Calculated results with some random noise added

With approximate HSE, we obtain for a C_O-F_i pair in monoclinic hafnium dioxide (remark: C_O–F_i(+5) can rearrange into a lower defect; C_O–F_i(+5) may not be converged; C_O–F_i(+4) can rearrange into a lower defect; C_O–F_i can rearrange into a lower defect) a (5+/4+) defect level above the top of the valence band of 1.68 eV.